1. amorphous Si-N-H (35 at.% N and 21 at.% H, balance Si, density 2.495 g/cm³): ML-r²SCAN+rVV10 (remark: a learned potential made the glass) formation energy E_f -0.58 eV/atom
2. amorphous La0.8Tm0.2O1.5 deposited on InGaAs2: ML-r²SCAN with hybrid band edges (remark: a learned potential made the glass; this method failed a lab check; 4f levels left out) electron injection barrier 2.73 eV
3. Mg2IrH5 (I4mm, tetragonal): ML-DFT-r2SCAN elastic shear modulus 39.0 GPa
4. amorphous Zr0.9B0.1O1.95 deposited on 4H-SiC: ML-r²SCAN with hybrid band edges (remark: a learned potential made the glass; this method failed a lab check) electron injection barrier 0.41 eV
5. amorphous Se55Si23Ga17W5 oxide: ML-r²SCAN+rVV10 (remark: a learned potential made the glass) E 44.1 GPa
6. Zr5Pb3 on Si(111): ML-r²SCAN with HSE06 band edges (remark: this method failed a lab check) Schottky barrier Φn 0.33 eV
7. Mg7V2S4O16 (P-1, triclinic): ML-r²SCAN+U elastic shear modulus 54 GPa
8. TbNi(SeO4)(OH)3 (P212121, orthorhombic): ML-r²SCAN+U hole mass 8.7 m₀
9. Pr4Bi2O9 (P1, triclinic): ML-r²SCANh electronic dielectric constant 4.00
10. Co0.48Pd0.33Ta0.19 glass: ML-DFT-r2SCAN (remark: a learned potential made the glass) density 11.89 g cm⁻³
11. Ba2TmTaS6 (R-3m, rhombohedral): ML-DFT-r2SCAN formation energy from the elements -1.99 eV/atom
12. β-Al1.5In0.25Ga0.25O3/β-Al0.75Ga1.25O3 heterostructure on a (001) β-AlIn0.25Ga0.75O3 substrate: an ML model of a dielectric-dependent hybrid+SOC (remark: this method failed a lab check) CBO (β-Al0.75Ga1.25O3 − β-Al1.5In0.25Ga0.25O3) -0.23 eV